Surrogate-model predictions for materials that may not exist:

Formula; Space group; Case; Method; Remark; Result
interface between Cu(111) and TiSi2(111) (C49 structure); -; -; ML-r2SCAN+rVV10; this method failed a lab check; work of separation 2.8 J/m²
Th2AlGe2; Immm, orthorhombic; -; ML-r²SCAN; -; shear modulus 53 GPa
Sr3Al2P4; C2/c, monoclinic; Mg incorporated on the Al sublattice; ML-DD-RSH-CAM; further charges may be stable; transition level above valence band (0/-1) 0.1 eV
interface between Rh(001) and MgO(110) (rock salt type); -; -; ML-r2SCAN+rVV10 with HSE06 band edges; -; electron barrier 3.4 eV
amorphous Ni87Al9La4 oxynitride with 80% N; -; -; ML-r²SCAN; a learned potential made the glass; static dielectric constant 16
GdZrTaO6; Pna21, orthorhombic; -; ML-r2SCAN+U; -; formation energy -3.7 eV/atom
interface between La(111) and HfSiO4(100) (zircon type); -; -; ML-r2SCAN+rVV10 with HSE06 band edges; -; electron barrier 1.9 eV
PdSb2; Pa-3; Sb and Pd on each other's sites, charge: 0; ML-r²SCAN; -; energy to exchange two nearby atoms 2.6 eV
amorphous Si0.63Al0.2La0.17Ox; -; -; ML-r²SCAN; a learned potential made the glass; formation energy -3.1 eV/atom
Zn2CoTa2O8; C2/c, monoclinic; -; ML-r2SCAN+U and HSE06; -; electronic permittivity 4.3
interface between Zn(0001) and ZnWO4(010) (wolframite type); -; -; ML-r2SCAN+rVV10 with HSE06 band edges; -; electron barrier 0.5 eV
KAu31S16; R-3m; (21-31) surface; ML-r²SCAN; -; surface energy 0.5 J/m2